Properties predicted by machine learning for known or invented materials (not simulated directly):

GaTi7N8 (space group #225), (Ga_Ti + Ti_Ga) defect complex, charge: 0
functional: ML-DFT-r2SCAN
energy to exchange two nearby atoms: -0.03 eV

HfTiN (100) (space group #65)
functional: ML-DFT-r2SCAN
adsorption energy of CO by r2SCAN: -2.74 eV